Estimates from a network trained on simulations for materials that may not exist (not first-principles results)

Crystal & Space group & Case & Functional & Remark & Result \\
\hline
LiThAgAs2 & P3m1 & (11-20) surface, from the bulk band edges & ML-r2SCAN meta-GGA & - & VBM depth below vacuum 4.22 eV \\
Ge/In0.375Ga0.625P on In0.125Ga0.875As(110) & - & - & ML-HSE06 + spin-orbit coupling & this method failed a lab check & electron barrier from Ge into In0.375Ga0.625P 0.26 eV \\
La2Cu3AgGe4 & P-4m2, #115 & - & ML-r2SCAN meta-GGA & - & G-modulus 48.8 GPa \\
Ag3TaSe2S2(0 0 1) surface & Cmm2, #35 & from the bulk band edges & ML-r2SCAN+rVV10 & - & VBM depth below vacuum 4.82 eV \\
Zn2In2Cu2SiTe2Se6 & Cm, #8 & - & ML-r2SCAN meta-GGA & - & formation energy -0.53 eV atom⁻¹ \\
amorphous Ta17Se74Te9 & - & - & ML-r2SCAN+rVV10 & a learned potential made the glass & density (d) 5.43 g/cm^3 \\
Cs2ThTl6In2Br14 & P2/m, #10 & - & ML-HSE06 hybrid DFT & - & estimated band-gap energy 3.00 eV \\
LiAg2Sn(10-12) surface & P63/mmc, #194 & - & ML-r2SCAN meta-GGA & - & E_vac − E_F 4.04 eV \\
Rh (100) [Fm-3m] on top of AlN (0001)B [P63mc], fit 2 & - & - & ML-r2SCAN+rVV10 with HSE06 band edges & this method failed a lab check & Φ_Bn 2.96 eV \\
RuPS & P21 & - & ML-r2SCAN+rVV10, quasi-harmonic to first order & - & r2SCAN-calculated average linear thermal expansivity at T = 300 K 5.8 10⁻⁶/K \\
amorphous 60.1SiO2·23.1Ta2O5·16.8Y2O3 & - & - & an ML model of a learned potential & - & mass per unit volume 4.77 g/cm^3 \\
RhSbTe2S(0 0 1) surface & Pnma, #62 & - & ML-r2SCAN meta-GGA & - & E_ads(H) from r2SCAN 0.33 eV \\